# Approximate values from a learned model for materials that may not exist

According to ML-r²SCAN, Sc5Si3/In2AsP(001) has an interface energy of -0.71 J/m².